## Sb$_2$Te$_2$Se(0001) [R-3m] on top of Ge(100) [Fd-3m]
ML-r2SCAN+rVV10 with HSE06 band edges results
band offset VBM(Sb$_2$Te$_2$Se) − VBM(Ge): -0.35 eV

## Al1 O14 Th1 Ti3 Y3 (space group #166), neutral V$_\text{O}$, O-rich conditions
ML-DFT (r2SCAN) results
formation energy E$_f$: 5.77 eV

## zirconium tin germanium oxide glass (Sn/(Zr+Sn+Ge) = 0.1, Ge/(Zr+Sn+Ge) = 0.02)
ML-r2SCAN with HSE06's shift results
remark: a learned potential made the glass; this method failed a lab check
predicted E$_g$ (Tauc): 4.82 eV

## Ag2 Al12 Co2 Ti3 (space group #166), (01-15)-oriented surface
ML-DFT (r2SCAN) results
workfunction: 4.29 eV